Estimates for ideal, clean interfaces

We ran ML-predicted r2SCAN+rVV10 on I4/mcm Ni2B(101) on I41/amd Sn(110) and found that its ideal work of separation is 2.85 J/m².

We ran ML-predicted r2SCAN+rVV10 on a HfMo₂(110)/HfSi(110) junction and found that its ideal work of separation is 4.61 J/m².

We ran ML-predicted r2SCAN+rVV10 on a RbTmS₂(0001)/Ba₂NF(011̄2) junction and found that its ideal work of separation is 1.34 J/m².

When an Ag₅SbS₄(110)/LiCl(100) junction is calculated with ML-predicted r2SCAN+rVV10, the ideal work of separation is 0.2 J/m².

We ran ML-predicted r2SCAN+rVV10 on Rh(001) on RuB2(110) (ruthenium diboride structure) (remark: this method has passed no lab check, and failed one on pairs that react) and found that its ideal work of separation is 4.97 J/m².

We ran ML-predicted r2SCAN+rVV10 on a Mg₃P₂O₈(011)/SrSb₂O₆(101̄2) junction and found that its ideal work of separation is 0.88 J/m².

When a Nb₂Se₃(101̄)/AlB2-type YSi₂(112̄0) junction is calculated with ML-predicted r2SCAN+rVV10, the ideal work of separation is 0.62 J/m².

When an AuSn₄(010)/NaBr(100) junction is calculated with ML-predicted r2SCAN+rVV10 (remark: this method failed a lab check: work of separation), the ideal work of separation is 0.28 J/m².

When a ZnO₂H₂(010)/Sr₄As₂O(101) junction is calculated with ML-predicted r2SCAN+rVV10, the ideal work of separation is 1.76 J/m².

We ran ML-predicted r2SCAN+rVV10 on a Ca₂SiO₄(100)/MgAl₂C₂(101̄1) junction and found that its ideal work of separation is 1.52 J/m².

When a film of Mo(110) on LiGaO₂(100) is calculated with ML-predicted r2SCAN+rVV10 (remark: this method failed a lab check: a work of adhesion's change between two substrates), the ideal work of separation is 2.64 J/m².

We ran ML-predicted r2SCAN+rVV10 on P-3m1 Co2AlSi2(11-20) on P42/mnm TiO2(110) (remark: this method failed a lab check: work of separation) and found that its ideal work of separation is 1.34 J/m².

We ran ML-predicted r2SCAN+rVV10 on a Ta₄N₅(001)/HoRh(100) junction and found that its ideal work of separation is 3.41 J/m².

When Cmcm HfGe2(010) on Fm-3m HoS(100) is calculated with ML-predicted r2SCAN+rVV10, the ideal work of separation is 2.31 J/m².

We ran ML-predicted r2SCAN+rVV10 on a Sc₂Si₂O₇(110)/GaSe(0001) (P6₃/mmc) junction and found that its ideal work of separation is 0.31 J/m².

We ran ML-predicted r2SCAN+rVV10 on I4/m Ti5Se4(100) on Pm-3m TmAu(110) and found that its ideal work of separation is 1.49 J/m².

We ran ML-predicted r2SCAN+rVV10 on Fm-3m LiF(100) on P-4m2 InGaAs2(112) [zincblende (110)] and found that its ideal work of separation is 0.22 J/m².

We ran ML-predicted r2SCAN+rVV10 on a WSi₂(001)/CuInO₂(011̄2) junction (remark: this method failed a lab check: work of separation) and found that its ideal work of separation is 2.19 J/m².

When P-3m1 CaZn2P2(10-11) on I4/mcm SrS2(100) is calculated with ML-predicted r2SCAN+rVV10, the ideal work of separation is 0.66 J/m².

When Pm-3m VTc(100) on 6H SiC(10-10) is calculated with ML-predicted r2SCAN+rVV10 (remark: this method failed a lab check: work of separation), the ideal work of separation is 5.33 J/m².

We ran ML-predicted r2SCAN+rVV10 on Fm-3m SrCl2(111) on P-3m1 MgO2H2(0001) and found that its ideal work of separation is 0.19 J/m².

When a MgCu₂(100)/CdAs₂O₆(101̄2) junction is calculated with ML-predicted r2SCAN+rVV10 (remark: this method failed a lab check: work of separation), the ideal work of separation is 2.84 J/m².

We ran ML-predicted r2SCAN+rVV10 on a Sb₂Te(0001)/Ge₄As₂Te₇(0001) junction (remark: this method failed a lab check: work of separation) and found that its ideal work of separation is 0.36 J/m².

When Sr(001) on VC(001) (rock salt structure) is calculated with ML-predicted r2SCAN+rVV10 (remark: this method has passed no lab check, and failed one on pairs that react), the ideal work of separation is 1.5 J/m².

When P63/mmc Ru(0001) on P4/nmm SrTiN2(001) is calculated with ML-predicted r2SCAN+rVV10 (remark: this method failed a lab check: work of separation), the ideal work of separation is 1.21 J/m².

When a PrCd(100)/CaCd₂Sb₂(0001) junction is calculated with ML-predicted r2SCAN+rVV10 (remark: this method failed a lab check: work of separation), the ideal work of separation is 1.71 J/m².

When a LuS(100)/Ir(100) junction is calculated with ML-predicted r2SCAN+rVV10, the ideal work of separation is 3.91 J/m².

When a HfB₂(112̄0)/Ag₃AsSe₃(112̄0) junction is calculated with ML-predicted r2SCAN+rVV10 (remark: this method failed a lab check: work of separation), the ideal work of separation is 2 J/m².

When a CoSi(100)/PaAs(100) junction is calculated with ML-predicted r2SCAN+rVV10, the ideal work of separation is 2.46 J/m².

We ran ML-predicted r2SCAN+rVV10 on a NbRh₃(100)/Cs₂HgO₂(110) junction (remark: this method failed a lab check: work of separation) and found that its ideal work of separation is 2.31 J/m².

When Fm-3m CoSi2(111) on P63/m Si3N4(0001) is calculated with ML-predicted r2SCAN+rVV10 (remark: this method failed a lab check: work of separation), the ideal work of separation is 3.47 J/m².

We ran ML-predicted r2SCAN+rVV10 on Fm-3m Ni(111) on I4/mcm Ta2Ni(101) and found that its ideal work of separation is 4.81 J/m².